{"compound": "Ra2Y14Mg7B2O33", "space_group": "R3m, No. 160", "method": "ML-r2SCAN meta-GGA", "electron polaron binding [meV]": 168}
{"compound": "AgSc2AsSe2", "space_group": "I-4m2, No. 119", "method": "ML-r²SCAN+rVV10 and r²SCAN", "electron polaron binding [meV]": 25}
{"compound": "TlSeS2", "space_group": "P1", "method": "ML-r²SCAN+rVV10 and r²SCAN", "electron polaron binding [meV]": 21}
{"compound": "HoHSe", "space_group": "P-6m2, No. 187", "method": "ML-r2SCAN meta-GGA", "electron polaron binding [meV]": 23}
{"compound": "Na9Te2As5Se13", "space_group": "P-421m, No. 113", "method": "ML-r2SCAN meta-GGA", "electron polaron binding [meV]": 34}
{"compound": "LiMg2AlS4", "space_group": "I-42m, No. 121", "method": "ML-r2SCAN meta-GGA", "electron polaron binding [meV]": 57}
{"compound": "Sc2SnSe4", "space_group": "Fd-3m, No. 227", "method": "ML-r²SCAN+rVV10 and r²SCAN", "electron polaron binding [meV]": 18}
{"compound": "Gd4Ta3Ti4PO24", "space_group": "P21/c, No. 14", "method": "ML-r2SCAN meta-GGA", "electron polaron binding [meV]": 337}
{"compound": "NaHoTe2", "space_group": "R-3m, No. 166", "method": "ML-r2SCAN meta-GGA", "electron polaron binding [meV]": 31}
{"compound": "BaAcGaS4", "space_group": "P21/m, No. 11", "method": "ML-r²SCAN+rVV10 and r²SCAN", "electron polaron binding [meV]": 63}
{"compound": "Ca5Ga2Si3O14", "space_group": "C2/c, No. 15", "method": "ML-r2SCAN meta-GGA", "electron polaron binding [meV]": 167}
{"compound": "Mg3CN3", "space_group": "P4/mmm, No. 123", "method": "ML-r2SCAN meta-GGA", "electron polaron binding [meV]": 105}
{"compound": "Cs2Tb6N2Te7", "space_group": "C2/m, No. 12", "method": "ML-r²SCAN+rVV10 and r²SCAN", "electron polaron binding [meV]": 38}
{"compound": "Ga12TeSeO24", "space_group": "R-3, No. 148", "method": "ML-r2SCAN meta-GGA", "electron polaron binding [meV]": 100}
{"compound": "Gd2Be2GeO7", "space_group": "P-421m, No. 113", "method": "ML-r2SCAN meta-GGA", "electron polaron binding [meV]": 207}
{"compound": "Ba5Nb4O15", "space_group": "C2/c, No. 15", "method": "ML-r2SCAN meta-GGA", "electron polaron binding [meV]": 267}
{"compound": "TaTeO5", "space_group": "P3, No. 143", "method": "ML-r2SCAN meta-GGA", "electron polaron binding [meV]": 184}
{"compound": "ScSiO2N", "space_group": "Pna21", "method": "ML-r2SCAN meta-GGA", "electron polaron binding [meV]": 327}
{"compound": "ordered Sr0.5Ca1.5Si", "space_group": "Pmc21, No. 26", "method": "ML-r2SCAN meta-GGA", "electron polaron binding [meV]": 15}
{"compound": "CaMgSiO4", "space_group": "Imma, No. 74", "method": "ML-r2SCAN meta-GGA", "electron polaron binding [meV]": 161}
{"compound": "Pd2Y2O7", "space_group": "Fd-3m, No. 227", "method": "ML-r2SCAN meta-GGA", "electron polaron binding [meV]": 56}
{"compound": "C16H26N2S2", "space_group": "P-1, No. 2", "method": "ML-r²SCAN+rVV10 and r²SCAN", "electron polaron binding [meV]": 100}
{"compound": "K3(WO4)F", "space_group": "I4/mcm", "method": "ML-r2SCAN meta-GGA", "electron polaron binding [meV]": 181}
{"compound": "Sr3Sn2O7", "space_group": "Cmc21", "method": "ML-r2SCAN meta-GGA", "electron polaron binding [meV]": 119}
{"compound": "BaSr3O4", "space_group": "Pm-3m", "method": "ML-r²SCAN+rVV10 and r²SCAN", "electron polaron binding [meV]": 162}
{"compound": "BaLa2Se4", "space_group": "Pnma, No. 62", "method": "ML-r²SCAN+rVV10 and r²SCAN", "electron polaron binding [meV]": 44}
{"compound": "BaCaRhSbO6", "space_group": "R3", "method": "ML-r2SCAN meta-GGA", "electron polaron binding [meV]": 105}
{"compound": "CaIn2O4", "space_group": "Fd-3m, No. 227", "method": "ML-r2SCAN meta-GGA", "electron polaron binding [meV]": 89}
{"compound": "Ag2Al2TeS3", "space_group": "C2", "method": "ML-r2SCAN meta-GGA", "electron polaron binding [meV]": 19}
{"compound": "SrMg7Cd8Ge16Sb32", "space_group": "I41/amd, No. 141", "method": "ML-r2SCAN meta-GGA", "electron polaron binding [meV]": 5}
{"compound": "BaZnHg2(BO3)2F2", "space_group": "P-3, No. 147", "method": "ML-r2SCAN meta-GGA", "electron polaron binding [meV]": 121}
{"compound": "Be(PF6)2", "space_group": "P-1", "method": "ML-r²SCAN+rVV10 and r²SCAN", "electron polaron binding [meV]": 240}